Estimates, from a fitted model

ML-estimated energy gap [electron volts]
Fe0.17ZrSe0.4O1.6 (P-3m1), 1.80
BiRu0.3Mn0.7O3, 0.99
In2Te2.2S0.8, 1.24
AlOF, 9.91
EuAlCuS3, 2.28
CeCd6P5, 0.86
Sc2O2(SO3) (P21/c), 5.32
Mg9CoSb6P, 0.78
K3Ga3Si7S20, 3.72
Nb4In2Pb6Se19, 1.03
SrAs2Ge, 0.99
La0.35Y0.65H3, 2.30
Sn0.94Sb0.06O2, 3.92
Cd0.4Zn0.6Ag2GeS4, 2.37
Cs2PdI4 (P21/m), 1.58
BaSn0.77Cr0.23O3, 2.88
Li2ZnSnO4, 4.00
Ba4Cr3S8Cl, 1.47
Bi3Te0.12Se1.88NO11, 3.55
ZnPtO3, 2.07
Br6Cs2Ge0.95Ni0.05Sn, 1.87
Fe(NCO)2 (C2/m), 3.44
SrDy1.6Ho0.4O4, 5.32
Ga2S1.8Se1.2, 2.68